According to ML-DFT-r2SCAN, Y3GeSe2 [P-3m1] has a volume of 25 Å^3/atom.